Output of a DFT surrogate for possibly hypothetical materials (not simulated directly):

ML-r2SCAN shifted to the HSE06 gap predicts that Ag$_{3}$S$_{8}$Sc$_{3}$Zr (R$\bar{3}$m) has a refractive index at 589 nm (along c) of 2.88. ML-r2SCAN+rVV10 shifted to the HSE06 gap predicts that BaHgSe$_{2}$ (P3m1) has a refractive index at 589 nm (along c) of 2.88. ML-r2SCAN+rVV10 shifted to the HSE06 gap gives AcCsLi$_{2}$Sb$_{2}$ (P$\bar{3}$m1) a refractive index at 589 nm (along c) of 3.65. ML-r2SCAN+rVV10 shifted to the HSE06 gap gives BeCaI$_{4}$ (P2$_{1}$/c) a refractive index at 589 nm (along c) of 2.01. ML-r2SCAN shifted to the HSE06 gap + SOC predicts that Cl$_{6}$F$_{2}$Ra$_{3}$Yb (Pbca) has a refractive index at 589 nm (along c) of 1.76. ML-r2SCAN shifted to the HSE06 gap gives CuO$_{4}$Y$_{2}$ (P4/ncc) a refractive index at 589 nm (along c) of 2.03. ML-r2SCAN shifted to the HSE06 gap predicts that Y2O2(SO4) (I-42m) has a refractive index at 589 nm (along c) of 1.81. ML-r2SCAN shifted to the HSE06 gap predicts that CrN$_{5}$Sr$_{6}$ (P6$_{3}$/mcm) has a refractive index at 589 nm (along c) of 2.59. ML-r2SCAN+rVV10 shifted to the HSE06 gap predicts that Sn6RbK2AsI8Br10 (R3, #146) has a refractive index at 589 nm (along c) of 2.65. ML-r2SCAN shifted to the HSE06 gap gives AsP$_{6}$ (R$\bar{3}$m) a refractive index at 589 nm (along c) of 3.64. ML-r2SCAN+rVV10 shifted to the HSE06 gap predicts that ordered Sr$_{0.25}$Ca$_{0.75}$Te (Cmmm) has a refractive index at 589 nm (along c) of 2.59. ML-r2SCAN+U shifted to the HSE06 gap gives Li4CoGeO6 (C2) a refractive index at 589 nm (along c) of 2.18. ML-r2SCAN+rVV10 shifted to the HSE06 gap predicts that C$_{3}$H$_{18}$N$_{3}$K$_{3}$O$_{9}$S$_{3}$ (R$\bar{3}$) has a refractive index at 589 nm (along c) of 1.69. ML-r2SCAN+rVV10 shifted to the HSE06 gap gives Ag$_{2}$Cd$_{2}$MgS$_{4}$ (C2/m) a refractive index at 589 nm (along c) of 2.75. ML-r2SCAN shifted to the HSE06 gap predicts that Au$_{8}$Rb$_{4}$S$_{8}$Si (Pmmn) has a refractive index at 589 nm (along c) of 2.51. ML-r2SCAN shifted to the HSE06 gap predicts that Fe$_{4}$LaNd$_{3}$O$_{12}$ (I4mm) has a refractive index at 589 nm (along c) of 2.29. ML-r2SCAN shifted to the HSE06 gap predicts that HfMgO$_{4}$Zn (Imma) has a refractive index at 589 nm (along c) of 1.91. ML-r2SCAN+rVV10 shifted to the HSE06 gap gives InP$_{3}$Sr$_{3}$ (Cmce) a refractive index at 589 nm (along c) of 3.26. ML-r2SCAN shifted to the HSE06 gap predicts that AsCrF6 (R-3m) has a refractive index at 589 nm (along c) of 1.62. ML-r2SCAN+rVV10 shifted to the HSE06 gap predicts that Cs2CdBr4 (Pnma) has a refractive index at 589 nm (along c) of 1.77. ML-r2SCAN shifted to the HSE06 gap predicts that Y3BS6 (Cmc21) has a refractive index at 589 nm (along c) of 2.60. ML-r2SCAN shifted to the HSE06 gap predicts that ordered Hf$_{2}$Te$_{0.4}$Se$_{0.6}$N$_{2}$ (I2$_{1}$2$_{1}$2$_{1}$) has a refractive index at 589 nm (along c) of 2.93. ML-r2SCAN+rVV10 shifted to the HSE06 gap gives GeSr$_{2}$Te$_{4}$ (Ama2) a refractive index at 589 nm (along c) of 3.33. ML-r2SCAN shifted to the HSE06 gap gives F$_{6}$Fe$_{2}$Sn (Cmcm) a refractive index at 589 nm (along c) of 1.72. ML-r2SCAN shifted to the HSE06 gap gives FeHMgO$_{5}$Pt (P2$_{1}$2$_{1}$2$_{1}$) a refractive index at 589 nm (along c) of 2.40. ML-r2SCAN+U shifted to the HSE06 gap predicts that Al$_{2}$Bi$_{2}$Ni$_{2}$O$_{12}$PbSn (P$\bar{1}$) has a refractive index at 589 nm (along c) of 2.21. ML-r2SCAN+rVV10 shifted to the HSE06 gap predicts that Br$_{2}$Cs$_{2}$F$_{4}$Os (Fmmm) has a refractive index at 589 nm (along c) of 1.78. ML-r2SCAN shifted to the HSE06 gap + SOC predicts that BCrO$_{4}$Pb (Pnma) has a refractive index at 589 nm (along c) of 2.18. ML-r2SCAN+rVV10 shifted to the HSE06 gap predicts that AgCaLaSSe$_{2}$ (Cmcm) has a refractive index at 589 nm (along c) of 2.81. ML-r2SCAN+rVV10 shifted to the HSE06 gap gives Sc(NH3)(NH2)F2 (P21/c) a refractive index at 589 nm (along c) of 1.59. ML-r2SCAN shifted to the HSE06 gap gives K3PuO4(OH)2 (Fdd2) a refractive index at 589 nm (along c) of 1.80. ML-r2SCAN+U shifted to the HSE06 gap gives Ca$_{6}$CrMo$_{2}$O$_{18}$W$_{3}$ (P2$_{1}$/c) a refractive index at 589 nm (along c) of 2.55.